# Approximate values from a learned model for possibly hypothetical materials (not simulated directly)

With ML-DFT (r2SCAN), we obtain for monoclinic Ca3La3Ag5Pd (Cm, monoclinic) an E_f of -0.33 eV atom⁻¹. With ML-DFT (r2SCAN), we obtain for tetragonal V4FeP (P4/mcc, tetragonal) an E_f of -0.37 eV atom⁻¹. Calculations on Nb3MoTi6Se2 (F-43m) with ML-r2SCAN+rVV10 yield an E_f of -0.37 eV atom⁻¹. With ML-r2SCAN+U, we obtain for monoclinic CaLaFeGeO6 (Pc, monoclinic) an E_f of -2.71 eV atom⁻¹.